Properties predicted by machine learning for materials that may not exist:

Task: estimate the ML-DFT-r2SCAN result for tetragonal Ca₂Zn₃Sn₂Ge₂Rh (P4/mmm).
Answer: cohesive energy including spin-orbit coupling 3.12 eV/atom